# A fitted model's guesses for real and hypothetical materials (not calculations)

- Ag-Y-Zn compound Ag₆YZn₂ in P-62m: ML-r2SCAN universal anisotropic index 0.8
- Zr4PtAl in P4/mcc: ML-r2SCAN universal anisotropic index 2.6
- Sr-Mg-Pd compound SrMg₄Pd in Cmcm: ML-r2SCAN universal anisotropic index 1.0
- CoP₂O₇ in P2₁: ML-r²SCAN+U universal anisotropic index 1.6
- InSi3Pd4Pt8 in P4/mmm: ML-r2SCAN universal anisotropic index 0.4
- Ca-Mg-Pd compound CaMgPd₆ in P4/mmm: ML-r2SCAN universal anisotropic index 2.1
- scandium barium germanide (Sc₄Ba₃Ge) in P4/mmm: ML-r2SCAN universal anisotropic index 0.8
- La2VZnN in P4/mmm: ML-r2SCAN universal anisotropic index 0.6